# Output of a DFT surrogate for possibly hypothetical materials

ML-r²SCANh predicts that monoclinic barium chromate [No. 14] (remark: without LO-TO splitting) has a top optical phonon of 983 cm⁻¹.
ML-HSE06 gives B on O's site in Y3AlO6 [Cmc21] (remark: further charges may be stable) a transition level above valence band (0/-1) of 3.47 eV.
ML-r²SCAN+rVV10 gives monoclinic CdI6Np [No. 12] a mean electron mass of 8.2 electron masses.
ML-HSE06 predicts that the rhombohedral barium fluorosilicate (11-20) surface [No. 166] (from the bulk band edges) has an ionization potential of 10.33 eV.